* film of Ba$_{3}$GeO(010) on LaCuO$_{2}$(01$\bar{1}$2): ML-r2SCAN+rVV10 with HSE06 band edges conduction offset (film less substrate) -0.51 eV